Estimates, from a fitted model

# ML-estimated elastic constant C44 [GPa]; ML-estimated modulus of rigidity [GPa]; ML-estimated average atomic volume [Å³]; ML-estimated Young modulus [gigapascals]; ML-estimated Debye temperature Θ_D [K]
NaAgBrCl: 7.7 9.3 23.7 24.7 180
Mo3Bi6.51Te0.49: 30.0 28.9 25.4 75 170
ScCo2Cl2C: 14.9 28.4 16.42 73 310
GaBr: 10.8 10.6 28.2 26.7 170
HoO12: 7.6 11.6 14.84 29.8 250
Nb3C: 81 92 14.89 246 410
Sn4P2.25As0.4: 35.0 32.6 23.6 83 250
WCu0.8Al0.2Ni: 113 99 12.88 258 380
BaNiS2O8 (R-3): 34.4 36.8 12.53 90 410
Rb5Cr2SBr15: 8.1 7.4 31.8 18.8 140
Cd2SiPt: 41.0 42.2 18.30 115 240
AlS (Pm-3m): 36.3 42.7 17.08 106 430
Cd0.12Fe0.88O: 50.1 51 10.69 139 430
Li6NCl3: 24.7 24.5 15.19 60 460
HfVNb: 28.9 34.2 18.29 91 210
Y2FeGa4Ge2: 41.2 45.1 18.59 116 320
CeCu1.57P10.43: 43.1 45.0 18.63 112 430
AlSe: 9.1 18.1 24.3 45.1 240
Sr3As (P6_3/mcm): 8.5 11.3 39.8 28.2 180
Rb2ErAgCl6: 7.4 10.4 29.2 27.0 170
Ba2Na2SnF8: 17.9 19.8 16.61 50.0 270
Mn0.4Cr0.6: 99 89 12.13 216 490
Cs2NaBiBr6 (Fm-3m): 8.2 8.9 37.1 22.3 140
Cu2SiO4: 49.3 54 10.56 143 480
Fe2.925Ba0.0041Ca0.077Mg0.069Al1.9Si3O12: 93 94 9.59 235 710
Nb2.2Ni1.8: 80 85 14.47 238 390
K6Pd5Br18Cl4: 6.7 5.8 31.3 15.2 130
Cl10Cs3GaSe: 6.8 6.4 30.5 16.2 150
MnGaRu2: 150 116 13.45 294 430
FeCoPd: 89 64 12.83 173 350
Nd3V7Pb8O30: 28.5 29.0 15.20 75 280
NbTe: 85 54 21.6 141 270